Estimates from a network trained on simulations for real and hypothetical materials (not first-principles results):

an ML model of a learned potential gives amorphous Si–Te–S (6 at.% Si, 65 at.% Te and 29 at.% S) a density (d) of 4.8 g/cm³.